Estimated by a model fitted to DFT

1. HfSi(001)/Pd20Te7(11-20): ML-predicted r²SCAN+rVV10 work of separation 3.26 J/m²
2. PdHg(101)/La10Si8O3(10-10): ML-predicted r²SCAN+rVV10 work of separation 2.14 J/m²
3. CaCrO4(100)/CaAgAs(0001): ML-predicted r²SCAN+rVV10 work of separation 1.05 J/m²
4. hexagonal CdS(11-20)/ThNiSn(110): ML-predicted r²SCAN+rVV10 work of separation 1.59 J/m²
5. Fd-3m LiGa(111) on Pnma Ni2Si(001): ML-predicted r²SCAN+rVV10 work of separation 2.16 J/m²
6. Cr3C2(001)/AlAs(110): ML-predicted r²SCAN+rVV10 (remark: this method failed a lab check: work of separation) work of separation 2.92 J/m²
7. P21/m Ir4Si5(10-1) on Pm-3m VTc(111): ML-predicted r²SCAN+rVV10 work of separation 4.29 J/m²
8. Co2B(110)/Cu(100): ML-predicted r²SCAN+rVV10 work of separation 3.61 J/m²